Surrogate-model predictions for known or invented materials

Calculations on the 6H-SiC(0001)–titanium monoselenide interface with ML-r2SCAN with HSE06 band edges (remark: this method failed a lab check) yield a Schottky barrier Φ_n of 0.51 eV.
With ML-r2SCAN+rVV10, we obtain for ζ-Fe2N-structured divanadium carbide (111) covered by magnesium(0001) (remark: this method failed a lab check) a W_sep of 2.28 J/m².
Calculations on Cu2CdSnS4 [#121] (T = 300 K) with ML-r²SCAN yield a k_L (no isotope scattering) of 6.3 W/(m·K).
With ML-r²SCAN, we obtain for amorphous SiO2/HfO2 with an oxide layer of 75% Na and 25% Tm (remark: a learned potential made the glass; this method failed a lab check; the HfO2 is largely crystalline) a change in threshold voltage of -1.340 V.
Calculations on the (21-30) surface plane of LaPt2 [#194] with ML-r2SCAN+rVV10 yield a surface energy of 1.54 J/m².
Calculations on CuC5 [#63] with ML-PBEsol yield a shear modulus μ of 91 GPa.
With an ML model of a dielectric-dependent hybrid + SOC, we obtain for Ca0.5Pb0.5HfO3/Sr0.5Pb0.5SnO3 on SrTiO3(001) (remark: this method failed a lab check) a barrier height for electrons going from Ca0.5Pb0.5HfO3 to Sr0.5Pb0.5SnO3 of -1.52 eV.
With ML-HSE06, we obtain for amorphous Ge0.09Si0.03As0.09Se0.79 (remark: a learned potential made the glass) an estimated energy gap excluding band tails of 2.32 eV.
Calculations on the (0001) surface of AgCuAl2O4 [P-6m2] (from the bulk band edges) with ML-r²SCAN yield an ionisation energy of 3.43 eV.
Calculations on the silicon(100)–scandium dodecaboride interface, with segregated La with ML-r²SCAN yield an energy per unit interface area of 0.95 J/m².
With ML-HSE06, we obtain for Rb2CuVO4 [#36] an estimated energy gap of 3.81 eV.
With ML-DD-RSH-CAM with spin-orbit coupling, we obtain for MgZn3Ge2Te3Se3 [R3m] an estimated energy gap of 1.45 eV.
With ML-r²SCAN, we obtain for ZrGa6O11 [#18] an estimated energy gap of 3.40 eV.
Calculations on a neutral vacancy on the Hg sublattice (V_Hg) in Hg3BeTe4 [#59] (Hg-rich) with ML-r2SCAN+rVV10 yield a formation energy of 1.03 eV.
With an ML model of a dielectric-dependent hybrid + SOC, we obtain for the β-Al1.25In0.25Ga0.5O3/β-AlGa0.5In0.5O3 interface, strained to β-Al0.5Ga1.5O3 (001) (remark: this method failed a lab check) a barrier height for electrons going from β-Al1.25In0.25Ga0.5O3 to β-AlIn0.5Ga0.5O3 of -0.57 eV.
Calculations on Cs3Tl3Ge4Cl14 [#10] with ML-r2SCAN+rVV10 yield an effective hole mass of 0.54 m0.